Formula & Symmetry & System & Method & Remark & Result \\
\hline
NbCd8Mg7Si16P32 & I-4 & - & ML-r2SCAN & - & ΔHf -0.3 eV/atom \\
Hf2MnAl3 & I-43m, #217 & neutral aluminum-site vacancy, Al-rich chemical potentials & ML-r2SCAN & - & E_form 2.2 eV \\
Hf3Ti3W2N12 & Pm, #6 & - & ML-r2SCAN & - & ΔHf -1.3 eV/atom \\
Cs2K4CdP2Te & R-3m & Ba on K's site, in the growth that favours it most & ML-r2SCAN with HSE06 band edges & further charges may be stable & formation energy ΔEf with the Fermi level at the center of the bandgap 0.2 eV \\